Values estimated by a neural network for real and hypothetical materials.

According to ML-HSE06, a substitutional As impurity at the Te site in RbPTe₃ (space group P2₁/c) (remark: further charges may be stable) has a transition level above valence band (0/-1) of 0.53 eV.
According to ML-r2SCAN with HSE06 band edges, a substitutional N impurity at the S site in CuGa₂AsS₂ (space group I-4m2) (remark: further charges may be stable) has a transition level above valence band (0/-1) of 0.48 eV.
At the ML-HSE06 level, a substitutional Cr impurity at the Ca site in CaZn₃O₄ (space group Cm) (remark: further charges may be stable) shows a transition level above valence band (0/-1) of 3.21 eV.
According to ML-r2SCAN, a substitutional Sb impurity at the Si site in HfSiO₄ (space group I4₁/amd) (remark: further charges may be stable) has a transition level above valence band (0/-1) of 4.24 eV.